Ca7PbS32Sb16 in R3, point defect Li_{Ca} | ML-HSE06 hybrid DFT (remark: further charges may be stable) | transition level above valence band (0/-1): 0.15 eV
AlBa2O5Y in P2_1/c | ML-r2SCAN meta-GGA | hole mass: 5.2 m_e
Li4O8Sn3 in R-3m | ML-r²SCAN, quasi-harmonic to first order | mean linear thermal expansion at 300 K by r2SCAN: 17.3 10⁻⁶/K
Be2CdMgSe4 in I-42m | ML-r2SCAN meta-GGA | electron effective mass: 0.238 electron masses
Tm0.8Ta0.2O1.7/gallium nitride | ML-r²SCAN with hybrid band edges (remark: a learned potential made the glass; this method failed a lab check; 4f levels left out) | electron barrier: 1.63 eV
(010) Cd2O9SnTi3 surface in P-1 | ML-r²SCAN+rVV10 | ionization energy: 5.56 eV
Cd2SeTe (001) contacted by lithium | ML-r2SCAN meta-GGA | interface energy: -3.91 J/m²
AcC2NaO6 in Pmc2_1 | ML-r2SCAN meta-GGA (remark: without LO-TO splitting) | highest zone-center phonon: 1551 cm⁻¹